Output of a DFT surrogate for real and hypothetical materials (not first-principles results):

crystal; symmetry; method; effective mass of electrons [mₑ]
Li₂NiSnO₄; No. 119; ML-r²SCAN, without spin-orbit coupling, over all directions; 0.40
Mg2Cd3Si5Sb5As5; Cmce; ML-r²SCAN+rVV10; 0.276
Tl2V3Ge4P3O24; P-1; ML-r2SCAN meta-GGA; 13.2
C₁₄H₁₉NO₃S; No. 2; ML-r²SCAN+rVV10; 7.8
NaZn₃GaSe₅; No. 19; ML-r²SCAN+rVV10; 0.170
Mg3Zn2In2Hg2S10; Pmn21; ML-r2SCAN meta-GGA; 0.233
C₁₆H₁₃ClO₂S; No. 2; ML-r²SCAN+rVV10; 7.3
GdAuSe₂; No. 166; ML-r²SCAN+rVV10; 0.73
Ba₃YBiCl₂O₉; No. 11; ML-r²SCAN+rVV10; 0.95
LiBiPdS3; P212121; ML-r2SCAN meta-GGA; 0.67
CaLa₂Si₃O₁₀; No. 9; ML-r2SCAN meta-GGA; 3.8
C8H10N4O4S; P-1; ML-r²SCAN+rVV10; 6.9
FrNa₃In₄O₈; No. 119; ML-r²SCAN+U; 0.29
La₅Sb₂O₁₀Br; No. 173; ML-r2SCAN meta-GGA; 1.68
Mg₂Sn₂RuPbBr₁₆; No. 87; ML-r²SCAN+U+rVV10; 6.1
AcTa2Cd4Ga3N10; C2; ML-r2SCAN meta-GGA; 0.29
Ba5Sr5Ag4S6O6; Pbam; ML-r²SCAN+rVV10; 0.47
Rb₂SrUS₄; No. 10; ML-r²SCAN+rVV10; 3.7
ordered CaTe₀.₅Se₀.₅; No. 166; ML-r²SCAN+rVV10; 0.39
MgSc₂O₄; No. 227; ML-r2SCAN meta-GGA; 0.88
Zn₂PdF₆; No. 162; ML-r2SCAN meta-GGA; 20.8
Fr₅TlBr₆; No. 98; ML-r²SCAN+rVV10; 0.77
AlBSe₃; No. 36; ML-r²SCAN+rVV10; 0.49
AgGa3As2Se2; P-4m2; ML-HSE06 with spin-orbit coupling where it matters, over all directions; 0.077